Estimates for ideal, clean interfaces

Formula & Method & Work of separation [J/m^2] \\
\hline
R-3c LaCuO3(10-14) on P63/mmc Re(10-11) & ML-predicted r2SCAN+rVV10 & 4.39 \\